Properties predicted by machine learning for known or invented materials

## a-HfO₂–Bi₃Ta interface
ML-r2SCAN results
remark: a learned potential made the glass; this method failed a lab check
Φm,eff: 4.35 eV

## BaNaTlGeSe₄ in C2, No. 5
ML-r²SCAN+rVV10 results
remark: without LO-TO splitting
highest phonon wavenumber at q = 0 (without LO–TO splitting): 283 cm⁻¹

## Zn₂GdCr₃O₈ in R3̄m, No. 166
ML-r²SCAN+U and HSE06 results
static dielectric constant: 11.7

## VCoSi/diamond(001) stack
ML-r²SCAN with HSE06 band edges results
remark: this method failed a lab check
n-type Schottky barrier: 4.00 eV

## RaZnP2O7 in P-1
ML-r2SCAN results
hole eff. mass: 6.9 mₑ

## BiNi2BP2O10 in P21/c, (11-3) surface, from the bulk band edges
ML-r²SCAN+U results
valence band maximum below the vacuum level: 7.80 eV

## Ba₃Sc₂Ga₄ in C2/m, No. 12
ML-r2SCAN results
formation energy from the elements: -0.44 eV atom⁻¹

## GaRh₂O₆ in P4₂/mnm, No. 136
ML-HSE06 results
predicted VBM–CBM gap: 0.04 eV

## SrGa₂O₄ (strontium gallate) in Pnma, No. 62, Sr vacancy (V_Sr), defect formation energy minimized over growth conditions
ML-r²SCAN with HSE06 band edges results
remark: further charges may be stable
defect formation enthalpy with the Fermi energy at midgap: 0.58 eV

## La13Rh2 in P-1, (10-3) surface
ML-r2SCAN results
WF: 2.92 eV

## Ru(0001) coating on Ga₂O₃(100) (β-gallia structure)
ML-r²SCAN+rVV10 results
remark: this method failed a lab check
ideal work of separation (W_sep): 1.14 J m⁻²

## TiAlN2 in P4/mmm, neutral Al vacancy, Al-rich
ML-r2SCAN results
defect formation enthalpy ΔHf: -0.30 eV